Calculated results with some random noise added

crystal  space group  system  method  remark  result
α-quartz SiO2  -  N-on-O substitution in the first coordination shell of one C atom in place of a host O atom  approximate HSE06  -  binding energy of the neutral pair 2.37 eV
Hf0.5Zr0.5O2 in hafnia's polar orthorhombic form, with Hf and Zr in alternate (001) planes  -  complex of a La atom occupying a Hf site and a vacancy on the O site  approximate HSE06  -  binding energy of the +2 complex 1.16 eV
rutile GeO2  -  nearest-neighbor pair of a H_i interstitial and a nitrogen atom occupying an oxygen site  approximate HSE06  N_O–H_i(+6) can rearrange into a lower defect; N_O–H_i(+6) may not be converged; N_O–H_i(+4) may not be converged; the host may rearrange around N_O–H_i(+6)  +6/+4 charge-state transition energy above the VBM 0.28 eV
rutile TiO2  -  +3 state of F(O) diffusing via V(O)  approximate r2SCAN  The guest and the vacancy have formal charges of one sign, so they may repel, and be kept together only by the definition  migration energy (in all three dimensions) 1.2 eV
BAs  F-43m  Ge migration by the interstitial mechanism, zinc-blende, charge +2  approximate HSE06  In r2SCAN a form with the displaced host atom further from the guest, or the host further rearranged, lies up to 0.7 eV below the lowest compact form  migration energy (in all three dimensions) 1.72 eV
baddeleyite-type HfO2  -  first-neighbour pair formed by Zr occupying one Hf site and one W atom in place of a host Hf atom  approximate HSE06  -  0/-1 thermodynamic level (from VBM) 5.71 eV
beta-Ga2O3  -  nearest-neighbor pair of calcium in place of one gallium atom and substitutional beryllium on the gallium sublattice  approximate HSE06  the host may rearrange around Be_Ga–Ca_Ga(+1)  binding energy (positive if they attract) (Be_Ga(+1) + Ca_Ga(0) → Be_Ga–Ca_Ga(+1)) 1.15 eV
bulk 2H-MoS2  -  Cl atom occupying a S site paired with a P_S substitution  approximate HSE06  -  defect-pair binding energy for Cl_S(+1) + P_S(-1) → Cl_S–P_S(0) 0 eV
zircon-type HfSiO4  -  titanium on the hafnium site  approximate HSE06  -  thermodynamic +1/0 level above the valence band -0.09 eV
4H-SiC  -  vacancy left by a missing C atom paired with Si on the C sublattice at nearest-neighbour distance  approximate HSE06  Si_C–v_C can rearrange into a lower defect  transition level above valence band (+2/+1) 1.57 eV
TiSi2  Fddd  Ag migration by the vacancy mechanism, C54, on Ti's site, paired with a vacancy of Ti  approximate r2SCAN  -  energy barrier for diffusion (excluding formation) (along [0 1 1]) 4.58 eV
bixbyite In2O3  -  nearest-neighbour pair of one Hf atom in place of a host In atom and a single In vacancy  approximate HSE06  -  binding energy (positive if they attract) (between neutral defects) 1.99 eV
bixbyite Sc2O3  -  nearest-neighbor pair of a H interstitial and Mg on the Sc site  approximate HSE06  -  reaction energy gain for Mg_Sc(0) + H_i(+1) → Mg_Sc–H_i(+1) 0.14 eV
A-La2O3  -  nearest-neighbour pair of Zr occupying one La site and Hf at a site normally held by La  approximate HSE06  -  defect-pair binding energy for Hf_La(+1) + Zr_La(-1) → Hf_La–Zr_La(0) 0.67 eV
orthorhombic Si2N2O  -  substitutional P on the Si site next to the Al-on-Si substitution  approximate HSE06  -  pair binding energy at total charge +1 0.06 eV
Al2O3  C2/m  Fe migration by the vacancy mechanism, θ-phase, on Al's site, paired with a vacancy of Al, charge -3, unpaired electrons: 5  approximate r2SCAN  -  diffusion barrier (along [0 1 0]) 2.63 eV